crystal	theory	electron injection barrier [eV]
LaScO3(001) (orthorhombic perovskite type) with a Ga(010) overlayer	ML-r²SCAN+rVV10 with HSE06 band edges	2.17
Cr(110) on Si3N4(10−10) (β-silicon nitride structure)	ML-r²SCAN+rVV10 with HSE06 band edges	3.24
Fe(110) on BaWO4(001) (scheelite structure)	ML-r²SCAN+rVV10 with HSE06 band edges	1.76
Zr-terminated SrZrO3(010) (orthorhombic perovskite type) with a V(110) overlayer	ML-r²SCAN+rVV10 with HSE06 band edges	1.21
LaAlO3(10−14) (rhombohedral perovskite type) with an Al(111) overlayer	ML-r²SCAN+rVV10 with HSE06 band edges	1.02
ZnGa2O4(001) (spinel type) with an Ir(001) overlayer	ML-r²SCAN+rVV10 with HSE06 band edges	1.43
CaMoO4(001) (scheelite type) with an Ag(001) overlayer	ML-r²SCAN+rVV10 with HSE06 band edges	0.49
TiO2-terminated SrTiO3(001) (cubic perovskite type) with a Re(0001) overlayer	ML-r²SCAN+rVV10 with HSE06 band edges	0.29
In2O3(110) (bixbyite structure) with a CuPd(110) overlayer	ML-r²SCAN+rVV10 with HSE06 band edges	0.21
CaF2(111) (fluorite type) with a Pb(001) overlayer	ML-r²SCAN+rVV10 with HSE06 band edges	3.69
AlF3(01−12) (rhombohedral trifluoride type) with a CuPd(110) overlayer	ML-r²SCAN+rVV10 with HSE06 band edges	2.16
Bi2O3(−101) (bismite type) with a Ni(001) overlayer	ML-r²SCAN+rVV10 with HSE06 band edges	1.48